A fitted model's guesses (not simulated directly)

formula	space group	system	functional	remark	result
Cd4Co6Pt3W	P4/mmm	-	ML-r²SCAN	-	shear modulus 56 GPa
hexagonal AlN(11-20)/rhombohedral CaPtF6(11-20) junction	-	-	ML-r2SCAN+rVV10 with HSE06 band edges	-	barrier height for holes going from AlN to CaPtF6 1.8 eV
BiRuSe	P21/c	N on Se's site	ML-HSE	further charges may be stable	acceptor ionization energy (1-/0) 0.6 eV
Sr3Mg6Sc4V6Mo2O36	Pc	-	ML-r²SCAN	-	conduction-band effective mass 16 m_0
Y2Te	Pnnm	(100)-oriented surface	ML-r2SCAN+rVV10	-	work function 3.6 eV
BAs(110) (zinc blende structure) with a CoAl(110) overlayer	-	-	ML-r2SCAN+rVV10 with HSE06 band edges	-	electron Schottky barrier 1.4 eV
RbZn4P3	P4/mmm	-	ML-r2SCAN+rVV10	-	direction-averaged phonon thermal conductivity of the isotopically pure crystal at 300 K from the Boltzmann transport equation with r2SCAN 2.4 W/m-K
InMnCa2O8	I-4	-	ML-r²SCAN	-	conduction-band effective mass 6 m_0